Rough figures, taken from calculations and perturbed at random

approximate r2SCAN predicts that Fe hopping between interstitial positions in tetragonal SnO (charge state +1, unpaired electrons: 3) has a migration barrier (within the (0 0 1) plane) of 0.17 eV.